Predictions of a model fitted to DFT for real and hypothetical materials (not simulated directly)

KAsN2 (space group Pbcm) was studied in ML-r2SCAN meta-GGA, where its Debye temperature equals 426 K.
SnGeS₂ (space group R3m) was studied in ML-r2SCAN + spin-orbit coupling, where its r2SCAN gap with the coupling equals 0.59 eV.
ZnNi₉V₂ (space group P4/mmm) was studied in ML-r2SCAN meta-GGA, where its width of hyperbolic range equals 0.000 eV.
Within ML-r2SCAN+rVV10 shifted to the HSE06 gap, Nb₂Rb₅S₄Cl₉ (space group Immm) is found to have an efficiency of an ideal solar cell 0.5 μm thick by direct absorption of 3.0 %.
Within ML-r2SCAN meta-GGA, PuNaKF₆ (space group P3̄1c) is found to have a net moment of 0.437 μB per atom.
Sc₃Rb₂KF₁₂ (space group R3̄m) was studied in ML-r2SCAN shifted to the HSE06 gap + spin-orbit coupling, where its Abbe number equals 83.
Mn3ReO14 (space group P1) was studied in ML-r2SCAN+rVV10 shifted to the HSE06 gap, where its Abbe number equals 8.1.
Within ML-r2SCAN+rVV10, Mo₂SrO₄ (space group R32) is found to have a gap slope with pressure of 1 meV/GPa.
Within ML-r2SCAN meta-GGA, Cr₄CoNiSe₈ (space group F4̄3m) is found to have a magnetisation of 0.307 T.
Au₃Tc₃ZnLa₈Ca₂N₂ (space group Cmmm) was studied in ML-r2SCAN meta-GGA, where its lowest plasma frequency equals 1.68 eV.
Within ML-r2SCAN+rVV10, Th15Np2Sb8H6 (space group P3m1) is found to have a spin polarisation of current of -5 %.
Within ML-r2SCAN meta-GGA, Ga₃NiPd₄Sr₂ (space group Pm3̄m) is found to have a states at the Fermi level of 0.503 per eV per atom.
Hg₃Cu₆Zr₄Sb₉P₈ (space group P1̄) was studied in ML-r2SCAN meta-GGA, where its reflectance (550 nm) equals 54.6 %.
Pt₃Zn₁₇Al₁₄Mg₂ (space group Pmmm) was studied in ML-r2SCAN meta-GGA, where its reflectance (550 nm) equals 70.9 %.
Within ML-r2SCAN meta-GGA, In₅Mg₃ (space group I4/mmm) is found to have a states at Fermi level with spin-orbit coupling of 0.379 per eV per atom.
Within ML-r2SCAN meta-GGA, AlCoMnSi (space group Pmmm) is found to have a states at Fermi level of 0.391 per eV per atom.